{"formula": "InAsSb (Sb content 6.25%)/In0.375Al0.125Ga0.5As heterojunction (substrate: In0.375Al0.625As(001))", "xc": "ML-HSE06 + SOC", "remark": "this method failed a lab check", "electron barrier from the first layer into the second [eV]": 0.38}
{"formula": "ZnCdTe (Zn content 6.25%)/CdTe heterojunction (substrate: CdTe(110))", "xc": "ML-HSE06 + SOC", "remark": "this method failed a lab check", "electron barrier from the first layer into the second [eV]": 0.00}
{"formula": "GaAsP (P content 12.5%)/Al0.3125Ga0.6875As0.5625Sb0.4375 heterojunction (substrate: ZnSe0.5Te0.5(001))", "xc": "ML-HSE06 + SOC", "remark": "this method failed a lab check", "electron barrier from the first layer into the second [eV]": 0.43}
{"formula": "Al0.6875Ga0.3125As0.4375Sb0.5625/InP on In0.375Al0.625As(001)", "xc": "ML-HSE06 + SOC", "remark": "this method failed a lab check", "electron barrier from the first layer into the second [eV]": -0.67}
{"formula": "InGaP (In content 43.75%)/AlAsSb (Sb content 75%) heterojunction (substrate: AlAs0.625Sb0.375(001))", "xc": "ML-HSE06 + SOC", "remark": "this method failed a lab check", "electron barrier from the first layer into the second [eV]": 0.36}
{"formula": "Zn0.875Cd0.125S0.3125Se0.6875/In0.3125Ga0.6875As0.3125P0.6875 heterojunction (substrate: GaAs(001))", "xc": "ML-HSE06 + SOC", "remark": "this method failed a lab check", "electron barrier from the first layer into the second [eV]": 0.06}
{"formula": "InAs/InP0.75Sb0.25 on In0.277Al0.723As(110)", "xc": "ML-HSE06 + SOC", "remark": "this method failed a lab check", "electron barrier from the first layer into the second [eV]": 0.36}
{"formula": "ZnCdSe (Zn content 31.25%)/GaAsSb (Sb content 68.75%) heterojunction (substrate: InP(001))", "xc": "ML-HSE06 + SOC", "remark": "this method failed a lab check", "electron barrier from the first layer into the second [eV]": 0.46}